ZrIr2 on Ge(111) was studied in ML-r²SCAN with HSE06 band edges (remark: this method failed a lab check), where its electron barrier equals 0.50 eV.
the ScAu/6H-SiC(0001) interface was studied in ML-r²SCAN with HSE06 band edges (remark: this method failed a lab check), where its electron barrier equals 1.23 eV.
Within ML-r²SCAN with HSE06 band edges, the Hf5Si3/Si(111) interface, with Ir segregated at the interface (remark: this method failed a lab check) is found to have an electron barrier of 0.47 eV.
Within ML-r²SCAN with HSE06 band edges, CoAl on SiGe(001) (remark: this method failed a lab check) is found to have an electron barrier of 0.64 eV.
Within ML-r²SCAN with HSE06 band edges, the ZrIr3/diamond(110) interface (remark: this method failed a lab check) is found to have an electron barrier of 4.29 eV.
Within ML-r²SCAN with HSE06 band edges, the TiH2/Si(111) interface, with As segregated at the interface (remark: this method failed a lab check) is found to have an electron barrier of 0.24 eV.
Within ML-r²SCAN with HSE06 band edges, the PtCoO2/c-BN(001) interface (remark: this method failed a lab check) is found to have an electron barrier of 4.40 eV.
Within ML-r²SCAN with HSE06 band edges, the Hf2Si/InP(100) interface (remark: this method failed a lab check) is found to have an electron barrier of 0.36 eV.
Within ML-r²SCAN with HSE06 band edges, the TaPd3/Ge(100) interface (remark: this method failed a lab check) is found to have an electron barrier of 0.58 eV.
the Au3Cu/β-Ga2O3(-201) interface was studied in ML-r²SCAN with HSE06 band edges (remark: this method failed a lab check), where its electron barrier equals 1.19 eV.
the Ta2Si/BP(001) interface was studied in ML-r²SCAN with HSE06 band edges (remark: this method failed a lab check), where its electron barrier equals 1.07 eV.
Within ML-r²SCAN with HSE06 band edges, the LaCu2/Si(100) interface, with Te segregated at the interface (remark: this method failed a lab check) is found to have an electron barrier of 0.24 eV.
Within ML-r²SCAN with HSE06 band edges, the TiC/AlGaSb2(110) interface (remark: this method failed a lab check) is found to have an electron barrier of 0.32 eV.
Within ML-r²SCAN with HSE06 band edges, the ZrSi/diamond(110) interface (remark: this method failed a lab check) is found to have an electron barrier of 4.28 eV.
Within ML-r²SCAN with HSE06 band edges, the Pd3P/GaN(000-1) interface (remark: this method failed a lab check) is found to have an electron barrier of 1.61 eV.
Within ML-r²SCAN with HSE06 band edges, the ZrNi3/AlGaN2(0001) interface (remark: this method failed a lab check) is found to have an electron barrier of 1.80 eV.